ML estimates for known or invented materials (not calculations):

ML-DFT-r2SCAN run on titanium(IV) nitride (100) surface (#12) finished: estimated band gap at the surface = 0.59 eV
ML-DFT-r2SCAN run on LaPtGaMn₂ (#129) finished: resistivity × MFP, worst axis = 52 ×10⁻¹⁶ Ω m²